{"formula": "fcc Al", "case": "isolated Ga solute atom", "xc": "ML-r²SCAN", "solution energy relative to the elemental solute [eV]": 0.30}
{"formula": "amorphous As10Te47S43", "xc": "ML-r2SCAN+rVV10", "remark": "a learned potential made the glass", "mass density [g/cc]": 4.37}
{"formula": "P21/c Pb2O3(100) on P21/c La2Si2O7(011)", "xc": "ML-r2SCAN+rVV10 with HSE06 band edges", "VBO (Pb2O3 relative to La2Si2O7) [eV]": 0.44}
{"formula": "Pt (110)–BiOCl monolayer interface", "xc": "ML-r2SCAN+rVV10 with HSE06 band edges", "remark": "this method failed a lab check", "n-type SBH [eV]": 0.00}